| compound | space group | functional | valence spin splitting [meV] |
|---|---|---|---|
| KAs2Se3 | Pnma | ML-r2SCAN+SOC | 0.0 |
| SrCaCBr2N2 | Pbcn | ML-r2SCAN+SOC | 0.0 |
| PbSr2Ga2O6 | I4/mmm | ML-r2SCAN+SOC | 0.0 |
| K3HCl2 | P-3m1 | ML-r2SCAN+SOC | 0.0 |
| Sr3Nb2O8 | P1 | ML-r2SCAN+SOC | 0.1 |
| C15H9BrS2O | P-1 | ML-r2SCAN+SOC | 0.0 |
| BaVO4 | Imma | ML-r2SCAN+SOC | 0.0 |
| ZrTa4O12 | I41/acd | ML-r2SCAN+SOC | 0.0 |
| YBiO2Te | P-3 | ML-r2SCAN+SOC | 0.0 |
| Na(H2SO4)(HSO4) | P21/c | ML-r2SCAN+SOC | 0.0 |
| Al3InGa12N16 | Cm | ML-r2SCAN+SOC | 0.0 |
| Li2MoO3(SeO3) | P21/c | ML-r2SCAN+SOC | 0.0 |
| CaGeTe2 | Pm | ML-r2SCAN+SOC | 87.5 |
| CaYInTeS2 | Cmcm | ML-r2SCAN+SOC | 0.0 |
| C12H16Cs2MgN12O16 | C2/m | ML-r2SCAN+SOC | 0.0 |
| SbH3SO4F6 | P-1 | ML-r2SCAN+SOC | 0.0 |
| C12H12O7 | P-1 | ML-r2SCAN+SOC | 0.0 |
| scheelite-type DyNbO4 | - | ML-r2SCAN+SOC | 0.0 |
| GaTlCl | Cmcm | ML-r2SCAN+SOC | 0.0 |
| SrCa7As8O28 | Cmc21 | ML-r2SCAN+SOC | 0.0 |
| BaNiCl4 | R-3m | ML-r2SCAN+SOC | 0.0 |
| SrGeOPo | Pbcm | ML-r2SCAN+SOC | 0.0 |
| CsAgGeF6 | P312 | ML-r2SCAN+SOC | 3.1 |
| C6H5ClIN | P212121 | ML-r2SCAN+SOC | 7.3 |
| ZrP2Se4 | R-3m | ML-r2SCAN+SOC | 0.0 |
| Li5AsSe4Cl2 | Amm2 | ML-r2SCAN+SOC | 1.6 |
| Ba3AlGaN4 | P21/c | ML-r2SCAN+SOC | 0.0 |
| SrSb2O4 | P42/mbc | ML-r2SCAN+SOC | 0.0 |
| CdPdF6 | P-31c | ML-r2SCAN+SOC | 0.0 |
| Y2Zn2O5 | Pca21 | ML-r2SCAN+SOC | 0.0 |
| Rb2(SH)Br | P4/nmm | ML-r2SCAN+SOC | 0.0 |
| Li2Pb(PtO3)2 | R-3 | ML-r2SCAN+SOC | 0.0 |